Estimates for ideal, clean interfaces

| crystal | functional | work of separation [J/m²] |
|---|---|---|
| orthorhombic Y3Ge5(010) deposited on hexagonal Nb2GaC(0001) | estimated r2SCAN+rVV10 | 3.2 |